crystal  method  remark  Young's modulus [GPa]
amorphous Ni–Ta–N (40 at.% Ni, 24 at.% Ta and 36 at.% N)  ML-DFT (r2SCAN)  a learned potential made the glass; the modulus is about 15% above a fully relaxed glass's  146
amorphous zirconium tantalum aluminum oxide (Ta/(Zr+Ta+Al) = 0.32, Al/(Zr+Ta+Al) = 0.08)  ML-r²SCAN+rVV10  a learned potential made the glass  124
amorphous tin gallium oxide (Ga/(Sn+Ga) = 0.19)  ML-r²SCAN+rVV10  a learned potential made the glass  130
amorphous Ge–Te–S (8 at.% Ge, 49 at.% Te and 43 at.% S)  ML-r²SCAN+rVV10  a learned potential made the glass  17.0
amorphous Cr–Zr (91 at.% Cr and 9 at.% Zr, mass density 3.146 g cm⁻³)  ML-r²SCAN+rVV10  a learned potential made the glass  236
amorphous SiNbWON (26.3 at.% Si, 7.7 at.% Nb, 2.6 at.% W, 31.8 at.% O and 31.8 at.% N)  ML-r²SCAN+rVV10  a learned potential made the glass  139
amorphous Fe–Nb–Ge–B (69 at.% Fe, 5 at.% Nb, 7 at.% Ge and 19 at.% B)  ML-DFT (r2SCAN)  a learned potential made the glass; the modulus is about 15% above a fully relaxed glass's  163
amorphous silicon magnesium oxide (Mg/(Si+Mg) = 0.34)  ML-r²SCAN+rVV10  a learned potential made the glass  81
amorphous Fe–W–Mo–Si (42 at.% Fe, 29 at.% W, 18 at.% Mo and 11 at.% Si)  ML-DFT (r2SCAN)  a learned potential made the glass; the modulus is about 15% above a fully relaxed glass's  181
amorphous zinc tin gallium oxide (Sn/(Zn+Sn+Ga) = 0.18, Ga/(Zn+Sn+Ga) = 0.11)  ML-r²SCAN+rVV10  a learned potential made the glass  104
amorphous Hf78H22 at 2.044 g/cm³  ML-r²SCAN+rVV10  a learned potential made the glass  96
amorphous Ge–As–Se (28 at.% Ge, 37 at.% As and 35 at.% Se)  ML-r²SCAN+rVV10  a learned potential made the glass  26.9
amorphous B56La30Si14 oxide  ML-r²SCAN+rVV10  a learned potential made the glass  63
amorphous zinc tungsten aluminum niobium oxide (W/(Zn+W+Al+Nb) = 0.07, Al/(Zn+W+Al+Nb) = 0.04, Nb/(Zn+W+Al+Nb) = 0.03)  ML-r²SCAN+rVV10  a learned potential made the glass  87
amorphous SbTe (atomic ratio Sb:Te = 20:80)  ML-r²SCAN+rVV10  a learned potential made the glass  20.5
amorphous Fe–Si–P (81 at.% Fe, 15 at.% Si and 4 at.% P)  ML-DFT (r2SCAN)  a learned potential made the glass; the modulus is about 15% above a fully relaxed glass's  153
amorphous Sn–In–Te–Se (18 at.% Sn, 7 at.% In, 23 at.% Te and 52 at.% Se)  ML-r²SCAN+rVV10  a learned potential made the glass  22.0
amorphous Ba–Ge–As–Se (3 at.% Ba, 38 at.% Ge, 32 at.% As and 27 at.% Se)  ML-r²SCAN+rVV10  a learned potential made the glass  36.1
amorphous aluminum indium zinc silicon oxide (In/(Al+In+Zn+Si) = 0.29, Zn/(Al+In+Zn+Si) = 0.22, Si/(Al+In+Zn+Si) = 0.09)  ML-r²SCAN+rVV10  a learned potential made the glass  111
amorphous potassium titanium zinc silicon oxide (Ti/(K+Ti+Zn+Si) = 0.24, Zn/(K+Ti+Zn+Si) = 0.07, Si/(K+Ti+Zn+Si) = 0.06)  ML-r²SCAN+rVV10  a learned potential made the glass  35.9
amorphous aluminum germanium oxide (Ge/(Al+Ge) = 0.14)  ML-r²SCAN+rVV10  a learned potential made the glass  153
amorphous IGTO (In:Sn:Ga = 59:24:17)  ML-r²SCAN+rVV10  a learned potential made the glass  114
amorphous Ta85Fe10Si5 oxide  ML-r²SCAN+rVV10  a learned potential made the glass  89
amorphous scandium boron oxide (Sc₀.₆₅B₀.₃₅O₁.₅)  ML-r²SCAN+rVV10  a learned potential made the glass  110